AcNbO4 (P2/c), (010) surface, from the bulk band edges
functional: ML-HSE06
valence band maximum below the vacuum level: 7.73 eV

monoclinic Ba2Cu(OAg)6 (P2_1/c), (11-2) surface, from the bulk band edges
functional: ML-r2SCAN
valence band maximum below the vacuum level: 4.51 eV

BaInAlF6 (P3m1), (11-20) surface, from the bulk band edges
functional: ML-r2SCAN
valence band maximum below the vacuum level: 6.00 eV

rhombohedral Rb4HgAs2 (R-3m), (10-14) surface, from the bulk band edges
functional: ML-r2SCAN+rVV10
valence band maximum below the vacuum level: 2.45 eV